Estimated by a model fitted to DFT

Formula; System; Theory; Activation energy for migration [eV]
tetragonal ZrO2; B_Zr bound to a nearest-neighbour Zr vacancy with charge -5; ML-estimated HSE06; 2.65